# Approximate values from a learned model for possibly hypothetical materials (not calculations)

crystal & space group & system & theory & remark & result \\
\hline
AcIBrF & P3 & - & ML-r2SCAN shifted to the HSE06 gap with spin–orbit coupling & - & ideal solar cell efficiency η (thickness L = 0.5 μm, direct absorption) 0.0 % \\
BaS$_{2}$ & C2/c & phosphorus substituting for sulfur & ML-HSE06 & further charges may be stable & (0/-1) CTL below the CBM 1.18 eV \\
FeCo$_{2}$Pt$_{2}$ & Ama2 & - & ML-r2SCAN & - & electronic DOS at the Fermi energy 0.586 per eV per atom \\
NaTi$_{5}$P$_{7}$ & Pnma & - & ML-r2SCAN & - & intensity reflection coefficient at 550 nm 44.5 % \\